ML estimates for materials that may not exist.

Ba3Au2Bi2 (C2/m) | ML-r2SCAN+rVV10 | predicted energy gap: 0.00 eV
TaNbGaB (P-6m2) | ML-DFT (r2SCAN) | Drude plasma energy ħΩ_p: 3.28 eV
La4Pt2Ga (R-3m) | ML-DFT (r2SCAN) | modulus of rigidity (G): 15.3 GPa
SrGaO(BO3) (Pbam) | ML-DFT (r2SCAN) (remark: without LO-TO splitting) | highest phonon wavenumber at q = 0 (without LO–TO splitting): 1418 cm⁻¹
YTiNbO6 (Pna21), (110) surface | ML-DFT (r2SCAN) | ionization energy: 6.82 eV
(001) AgAl3Sb2Se2 surface (P-4m2) | ML-DFT (r2SCAN) | ionization energy: 5.37 eV
(211) RbMgAtI2 surface (Amm2) | ML-r2SCAN+rVV10 | ionization energy: 5.87 eV
In(110) grown on Ta2Te3(20-1) | ML-r2SCAN+rVV10 (remark: this method failed a lab check) | work per unit area to separate the interface into two free surfaces: 0.50 J/m2
Sr3Ca3Si4Te4S4 (P-1), vacant Te site (Va_Te) | ML-DD-RSH-CAM (remark: further charges may be stable) | ε(+/0) − E_v: 1.26 eV
MgCdSn2As4 (I-4), vacant Mg site (Va_Mg) | ML-r2SCAN with HSE06 band edges (remark: further charges may be stable) | ε(+/0) − E_v: 0.36 eV
Sc3Bi gate on Al2O3, with 7 O/nm² at the interface | ML-DFT (r2SCAN) (remark: a learned potential made the glass) | rigid work of separation: 2.80 J/m2
(101) Ba3AlF9 surface (Pnma), from the bulk band edges | ML-DFT (r2SCAN) | ionization energy: 7.69 eV